# Approximate values from a learned model for real and hypothetical materials (not simulated directly)

Sn₃Zn₂Mg₂ (C2/m) / ML-r²SCAN / α_s (opaque sample): 24.9 %
Ru₂Cu₂Mn₃La (I4/mcm) / ML-r²SCAN / α_s (opaque sample): 39.9 %
Ir₄CoCr₃Mg₄ (Amm2) / ML-r²SCAN / α_s (opaque sample): 40.1 %
NbZrSi4 (C2/m) / ML-r²SCAN / α_s (opaque sample): 47.0 %
IrCoLa₂Si₄ (P6̄2m) / ML-r²SCAN / α_s (opaque sample): 48.0 %
Cu₂CeGe₂ (I4/mmm) / ML-r²SCAN / α_s (opaque sample): 45.2 %
Pd₂Ag₉Ga₇Mg₃La₂₁ (P6₃/mmc) / ML-r²SCAN / α_s (opaque sample): 37.9 %
La2Au3Si (Pmm2) / ML-r²SCAN / α_s (opaque sample): 44.3 %
Mg3Mn9Pt8 (P321) / ML-r²SCAN / α_s (opaque sample): 41.5 %
Ba4Mg3Ag (P4/mmm) / ML-r²SCAN / α_s (opaque sample): 44.0 %
NiPSe (Pbca) / ML-r²SCAN / α_s (opaque sample): 49.2 %
Cs2Th2As3 (P-3m1) / ML-r²SCAN / α_s (opaque sample): 72.2 %
TiPd₅Sc₂ (Pbam) / ML-r²SCAN / α_s (opaque sample): 45.0 %
Ir₇Ta₇ZrY₈La₇ (Amm2) / ML-r²SCAN / α_s (opaque sample): 40.8 %
Sn₂GaZnZrMgY (P4/mmm) / ML-r²SCAN / α_s (opaque sample): 41.9 %
OsNdSi (P4/nmm) / ML-r²SCAN / α_s (opaque sample): 51.7 %